| crystal | space group | theory | estimated energy gap [eV] |
|---|---|---|---|
| orthorhombic ScTi15O32 | Amm2 | ML-r²SCAN+U+rVV10 | 0.00 |
| NaLiZnTe2 | C2/m | ML-r²SCAN | 2.11 |
| trigonal Mg2AlFeGe16Pt14 | P3m1 | ML-r²SCAN | 0.00 |
| HfTi3C3N | R3m | ML-r²SCAN | 0.00 |
| triclinic Ba2UO2(PO4)2 | P-1 | ML-r²SCAN | 2.50 |
| triclinic Na8AgPt7 | P1 | ML-r²SCAN | 0.00 |
| tetragonal InRhPtGa2 | I4 | ML-r²SCAN | 0.00 |
| orthorhombic HgGaSiO4(ONa) | Pnma | ML-GGA-PBEsol | 1.57 |